Estimates, from a fitted model

For each compound: ML-estimated formation enthalpy [eV per atom]; ML-estimated linear thermal expansion coefficient [ppm/K]; ML-estimated thermal conductivity [W/(m K)]
Co3P: -0.40, 12, 3.55
RbMgAs: -0.79, 23, 3.04
Cs4LiErGa2Se7: -1.42, 23, 0.51
NbSb3: -0.28, 10, 7.4
Sm2EuBrO4: -3.48, 10, 2.96
CBr: 0.10, 37, 2.70
Al2FeRh: -0.68, 11, 37.0
Sc12Fe11Sb7: -0.58, 13, 5.1
RbBrO2F2: -1.16, 52, 0.70
Cs2PbI6 (Fm-3m, cubic): -1.05, 40, 0.351
Yb3In: -0.37, 22, 2.38
Cs2SnI0.93Cl5.07: -1.65, 39, 0.56
LaPb2 (Imma, orthorhombic): -0.61, 16, 11.2
Sr(HO)2: -2.01, 14, 8.1
MgAs2(H4O3)6: -1.21, 26, 1.46
Se2O3: -0.78, 30, 2.85